Machine-learning estimates, not calculations

film of β-Co(111) on NiO(100) / estimated r2SCAN+rVV10 (remark: this method failed a lab check: work of separation) / work of separation (WoS) 1.17 J m-2
Pm-3m YPt3(100) on Pm-3m Ca3PN(100) / estimated r2SCAN+rVV10 (remark: this method failed a lab check: work of separation) / work of separation (WoS) 2.67 J m-2
film of ZrMo₂(110) on β-Co(110) / estimated r2SCAN+rVV10 / work of separation (WoS) 4.65 J m-2
film of Th₂N₂Te(102) on Bi₂Al₄O₉(001) / estimated r2SCAN+rVV10 / work of separation (WoS) 0.92 J m-2
R-3c Zr3O(10-11) on Fd-3m MgAl2O4(100) / estimated r2SCAN+rVV10 (remark: this method failed a lab check: work of separation) / work of separation (WoS) 2.67 J m-2
film of Cr₃C₂(001) on BaAl₂Te₄(100) / estimated r2SCAN+rVV10 (remark: this method failed a lab check: work of separation) / work of separation (WoS) 1.39 J m-2
Pm-3m ThRh3(110) on P6/mmm YSi2(10-10) / estimated r2SCAN+rVV10 / work of separation (WoS) 4.56 J m-2
film of HfB₂(0001) on TmIn₃(111) / estimated r2SCAN+rVV10 / work of separation (WoS) 3.58 J m-2
Fm-3m LaSb(100) on Pnma SrIn2O4(001) / estimated r2SCAN+rVV10 (remark: this method failed a lab check: work of separation) / work of separation (WoS) 1.12 J m-2
Fd-3m C(110) on Cmc21 Rb2S3(100) / estimated r2SCAN+rVV10 / work of separation (WoS) 1.3 J m-2
F-43m YNiSb(100) on P42/mnm MgH2(100) / estimated r2SCAN+rVV10 / work of separation (WoS) 1.22 J m-2
film of ScB₁₂(111) on Ag₃Sn(100) / estimated r2SCAN+rVV10 / work of separation (WoS) 2.13 J m-2